Output of a DFT surrogate for known or invented materials.

MgZn3Se4 [P-43m], Al on Zn's site by ML-DD-RSH-CAM (remark: further charges may be stable) => transition level above valence band (+1/0) 3.29 eV